Surrogate-model predictions (not simulated directly)

[ML-r2SCAN + SOC] C10H10O12Cu2 (space group P-4m2): coefficient α of the SOC-induced valence-band spin splitting = 0.0279 eV Å
[ML-r2SCAN + SOC] C10H6Cu2N4 (space group C2/c): coefficient α of the SOC-induced valence-band spin splitting = 0.0000 eV Å
[ML-r2SCAN + SOC] C12Li7F4Cu2NO (space group P-1): coefficient α of the SOC-induced valence-band spin splitting = 0.0000 eV Å
[ML-r2SCAN + SOC] N18H10F4 (space group P-1): coefficient α of the SOC-induced valence-band spin splitting = 0.0000 eV Å
[ML-r2SCAN + SOC] YGaSbI9 (space group C2/m): coefficient α of the SOC-induced valence-band spin splitting = 0.0000 eV Å
[ML-r2SCAN + SOC] YBiO2Se (space group P21/m): coefficient α of the SOC-induced valence-band spin splitting = 0.0000 eV Å
[ML-r2SCAN + SOC] TaCuNa2S4 (space group Fddd): coefficient α of the SOC-induced valence-band spin splitting = 0.0000 eV Å
[ML-r2SCAN + SOC] KNaS3 (space group Cm): coefficient α of the SOC-induced valence-band spin splitting = 0.0668 eV Å
[ML-r2SCAN + SOC] Zn2Na3SbO6 (space group P-3m1): coefficient α of the SOC-induced valence-band spin splitting = 0.0000 eV Å
[ML-r2SCAN + SOC] AgH23C14N4O4 (space group P21): coefficient α of the SOC-induced valence-band spin splitting = 0.0634 eV Å
[ML-r2SCAN + SOC] Sr3Hf2ZrO9 (space group P-3m1): coefficient α of the SOC-induced valence-band spin splitting = 0.0000 eV Å
[ML-r2SCAN + SOC] Cs2K2CdSb2 (space group Pbcn): coefficient α of the SOC-induced valence-band spin splitting = 0.0000 eV Å
[ML-r2SCAN + SOC] SnGaNbO5 (space group C2/c): coefficient α of the SOC-induced valence-band spin splitting = 0.0000 eV Å
[ML-r2SCAN + SOC] Na2F3 (space group P-1): coefficient α of the SOC-induced valence-band spin splitting = 0.0000 eV Å
[ML-r2SCAN + SOC] Sc2DyIO8 (space group Cmmm): coefficient α of the SOC-induced valence-band spin splitting = 0.0000 eV Å
[ML-r2SCAN + SOC] RhScBi2O6 (space group P21/c): coefficient α of the SOC-induced valence-band spin splitting = 0.0000 eV Å